orthorhombic calcium selenate (CaSeO4) (space group Cmcm, No. 63), for T = 300 K
functional: ML-DFT-r2SCAN
lattice thermal conductivity κL for 100 nm grains: 3.9 W m⁻¹ K⁻¹

orthorhombic Sr3Ca3HfPb7O21 (space group Pmc21, No. 26), for T = 300 K
functional: ML-DFT-r2SCAN
lattice thermal conductivity κL for 100 nm grains: 1.4 W m⁻¹ K⁻¹

monoclinic LaCuOI2 (space group P21/m, No. 11), for T = 300 K
functional: ML-DFT-r2SCAN
lattice thermal conductivity κL for 100 nm grains: 0.9 W m⁻¹ K⁻¹

triclinic GeSbSe4 (space group P-1, No. 2), for T = 300 K
functional: ML-r²SCAN+rVV10
lattice thermal conductivity κL for 100 nm grains: 0.7 W m⁻¹ K⁻¹

monoclinic Ra14Mn7Cu3O32 (space group Pc, No. 7), for T = 300 K
functional: ML-r²SCAN+U
lattice thermal conductivity κL for 100 nm grains: 0.9 W m⁻¹ K⁻¹

monoclinic AgAlSeS (space group Cc, No. 9), for T = 300 K
functional: ML-DFT-r2SCAN
lattice thermal conductivity κL for 100 nm grains: 0.7 W m⁻¹ K⁻¹

InGa11O17 (space group P2), at 300 K
functional: ML-DFT-r2SCAN
lattice thermal conductivity κL for 100 nm grains: 2.4 W m⁻¹ K⁻¹

rhombohedral CdAlAsSe (space group R3m, No. 160), for T = 300 K
functional: ML-r²SCAN+rVV10
lattice thermal conductivity κL for 100 nm grains: 6 W m⁻¹ K⁻¹